Rb₂Mn(CO₃)₂(O₂) (C2/c, monoclinic) / ML-r2SCAN+U / maximum local moment m_max 2.5 μB
AlCuF₈ (P-1, triclinic) / ML-HSE06+D3 / maximum local moment m_max 0.9 μB
NaNi₄Rh₂ (P4/nmm, tetragonal) / ML-r2SCAN / maximum local moment m_max 0.9 μB
Tl2NiHfO6 (R3) / ML-r2SCAN+U / maximum local moment m_max 1.7 μB
SrMgNi₂Ge₂O₈ (Pm, monoclinic) / ML-HSE06 / maximum local moment m_max 1.7 μB
Fe4Ir7 (Immm) / ML-r2SCAN / maximum local moment m_max 3.2 μB
UTi₃W₃IO₁₄ (P2/c, monoclinic) / ML-r2SCAN / maximum local moment m_max 1.7 μB
CoPdPt2 (Fmmm) / ML-r2SCAN / maximum local moment m_max 2.3 μB
Mn₂Co₂As₃ (Pmmn, orthorhombic) / ML-r2SCAN / maximum local moment m_max 3.8 μB
CsNi₃InBi₄ (P6/mmm, hexagonal) / ML-r2SCAN+rVV10 / maximum local moment m_max 0.27 μB
KBe2NiO6 (Cm) / ML-r2SCANh / maximum local moment m_max 1.1 μB
Gd₂Mn₂O₇ (P-1, triclinic) / ML-r2SCAN+U / maximum local moment m_max 7 μB
NbCo₄Si₂ (P-1, triclinic) / ML-r2SCAN / maximum local moment m_max 1.4 μB
NiBeB (Pnma, orthorhombic) / ML-r2SCAN / maximum local moment m_max 0.23 μB
NaFe2Cl7 (P-1) / ML-r2SCAN / maximum local moment m_max 3.9 μB
Ta₃Mn₈Al₄V₉ (Pc, monoclinic) / ML-r2SCAN / maximum local moment m_max 3.0 μB
Na₃CuF₆ (R-3, rhombohedral) / ML-r2SCAN / maximum local moment m_max 1.3 μB
RaMnO₃ (R-3m, rhombohedral) / ML-r2SCAN / maximum local moment m_max 2.5 μB
NaFe₂(AsO₄)(CrO₄)₂ (P-1, triclinic) / ML-r2SCAN+rVV10 / maximum local moment m_max 3.8 μB
La₂Cu₂As₃O (P2₁/m, monoclinic) / ML-r2SCAN / maximum local moment m_max 0.15 μB
Co3IrPd4 (P-3m1) / ML-r2SCAN / maximum local moment m_max 2.3 μB
Co₈Al₇ (P-3m1, trigonal) / ML-r2SCAN / maximum local moment m_max 1.2 μB
SrCuNi₂AlAs₂ (Pm, monoclinic) / ML-r2SCAN / maximum local moment m_max 0.23 μB
Mn₆PdFe (R32, rhombohedral) / ML-r2SCAN / maximum local moment m_max 3.8 μB